Estimates from a network trained on simulations:

We ran ML-r2SCAN with HSE06 band edges on Ti5Sn3 in contact with GaAs(110) (remark: this method failed a lab check) and found that its barrier height Φ_Bn is 0.5 eV.
We ran ML-r²SCAN on the (0001) surface of NaHf2TaC2S2 [R-3m] and found that its workfunction is 1.8 eV.
When the (001) surface plane of Ta2MnCu2Zn2 [I4/mmm] is calculated with ML-r²SCAN, the workfunction is 4.0 eV.
When a native P interstitial in NaRhP2O7 [P-4m2] is calculated with ML-HSE06 (remark: further charges may be stable), the (+/0) charge transition level above the VBM is 2.1 eV.
We ran ML-r²SCAN on amorphous Sr49Al30Ta21 oxide (remark: a learned potential made the glass) and found that its ε(0) is 12.
We ran ML-HSE06 on ZnWO4 [C2/m] and found that its ε(0) is 11.
We ran ML-r2SCAN with HSE06 band edges on NiGa in contact with GaN(0001) (remark: this method failed a lab check) and found that its barrier height Φ_Bn is 1.2 eV.
When K2Pt3SiSe6 [R-3c] is calculated with ML-r²SCAN, the bulk modulus B_0 is 27 GPa.
We ran ML-r2SCAN+rVV10 on amorphous Cu46B42Zr12 oxynitride with 9% N (remark: a learned potential made the glass) and found that its mass density is 4.1 g/cm3.
When the (110) surface plane of Sc4PtCu3 [Pna21] is calculated with ML-r²SCAN, the surface energy is 1.4 J/m2.
We ran ML-r²SCAN on the (10-1) surface plane of ZrTa5C6 [C2/m] and found that its surface energy is 1.7 J/m2.
When antisite As on the Al sublattice in In3AlAs4 [P-43m] is calculated with ML-DD-RSH-CAM (remark: further charges may be stable), the (+/0) charge transition level above the VBM is 0.9 eV.
When the (100) surface plane of ScNb4Ga8 [I4/mmm] is calculated with ML-RPBE, the RPBE-calculated oxygen adsorption energy ΔE_O* is -1.6 eV.
We ran ML-r²SCAN on Ba5SrIn4 [P4/mmm] and found that its G is 12 GPa.
When Sc2CuS [Cmcm] is calculated with ML-r2SCAN+rVV10, the estimated energy band gap is 0.0 eV.
We ran ML-r²SCAN on crystalline HfTaN2 on amorphous HfO2 with 2 O/nm² between them (remark: a learned potential made the glass; this method failed a lab check) and found that its EWF is 4.5 eV.
We ran ML-RPBE on the (010) surface plane of TaCo5 [Cmmm] and found that its RPBE-calculated hydrogen adsorption energy ΔE_H* is -0.5 eV.
When CdTe(100) with a NaErS2(10-14) overlayer is calculated with ML-r2SCAN+rVV10 with HSE06 band edges (remark: 4f levels left out), the valence band offset (NaErS2 relative to CdTe) is -1.5 eV.
When Rb3Ce3ZrS8 [Cm] is calculated with ML-r2SCAN+rVV10, the electron effective mass is 1.2 m_e.
When amorphous SiO2/HfO2 with an oxide layer of 75% Mo and 25% Mg is calculated with ML-r²SCAN (remark: a learned potential made the glass; this method failed a lab check; the HfO2 is largely crystalline), the change in threshold voltage is -0.25 V.
When Ni3Fe deposited on amorphous SiO2 is calculated with ML-r²SCAN (remark: a learned potential made the glass; this method failed a lab check), the EWF is 4.3 eV.
We ran ML-r2SCAN+rVV10 on the Ag(111)/Nb3Te4(10-10) interface (remark: this method failed a lab check) and found that its work of interfacial separation is 1.2 J/m2.
When Sb(0001)/KCl(110) (rock salt structure) is calculated with ML-r2SCAN+rVV10 (remark: this method failed a lab check), the work of separation (WoS) is 0.2 J/m2.
When germanium-tellurium-selenium glass (43 at.% Ge, 30 at.% Te and 27 at.% Se) is calculated with ML-r2SCAN with HSE06's shift (remark: a learned potential made the glass; this method failed a lab check), the estimated Tauc optical gap is 0.6 eV.
We ran ML-r2SCAN on a learned potential's paths on migration of the Cu vacancy in luzonite Cu3AsS4 (path: the easiest) and found that its barrier height for migration is 0.9 eV.
We ran ML-HSE06 on Ni2Sn3B25H15O35 [I4/mmm] and found that its optical permittivity ε_opt is 2.6.
We ran ML-r²SCAN on Zr2Ti2N3 [R-3m] and found that its electrical resistivity at 300 K is 37 uOhm cm.
When TiIr2 [Pm-3m] is calculated with ML-HSE06, the estimated energy band gap is 0.0 eV.
We ran ML-r2SCAN+rVV10 on the (11-20) surface plane of Mg3VSe4 [P63/mmc] and found that its ionization potential is 4.5 eV.
We ran ML-r²SCAN on Ca3IrSn3 [C2/m] and found that its estimated energy band gap is 0.0 eV.
We ran ML-HSE06 on SnTiRuO6 [P-31c] and found that its estimated energy band gap is 1.5 eV.
We ran ML-r2SCAN+rVV10 on amorphous Si76Al24 oxynitride with 45% N (remark: a learned potential made the glass) and found that its mass density is 2.8 g/cm3.